Machine-learned estimates follow: all values approximate what the named method would give, and none is a calculation or measurement. Some random noise has been added.

The short answer is that the ML-estimated r2SCAN+rVV10 relaxed separation work for the RuAl(110)/MoB(112) (α-MoB structure) interface with B at 2.6 atoms per nm² (remark: this method has passed no lab check, and failed one on pairs that react) is 4.32 J/m2.
Within ML-estimated DFT (r2SCAN), the interface segregation energy (lowest-energy interface site minus semiconductor bulk site) for a single B atom replacing Si at the buried interface of Ca5Ge3-covered Si(110) (remark: an idealized interface) comes to -0.3 eV.
Result for the 1NN complex of an adsorbed W atom with a single O atom replacing S in ML MoS2 (remark: all defects neutral), ML-estimated hybrid DFT (HSE06) level, binding energy: 1.2 eV.
The ML-estimated hybrid DFT (HSE06) prediction for the binding energy (positive if bound) for neutral pair from neutral constituents of Fe on Zn's site next to interstitial C in zinc-blende ZnS (F-43m) is about 4.2 eV.
The predicted pair binding energy (neutral defects, energy released on pairing) for the complex formed by the titanium vacancy and a substitutional sulfur impurity at the oxygen site (V_Ti–S_O) in tetragonal STO (I4/mcm, no. 140), using ML-estimated hybrid DFT (HSE06), is 2.5 eV.
Next is Al3Sc(111)/Al-terminated Ta2AlC(0001) (211 MAX structure) with a sheet density of 1.2e15 C atoms per cm² between film and substrate (remark: this method has passed no lab check, and failed one on pairs that react), where ML-estimated r2SCAN+rVV10 puts the work of separation (relaxed, with the impurity staying on whichever surface gives the lower energy) at 2.4 J/m2.
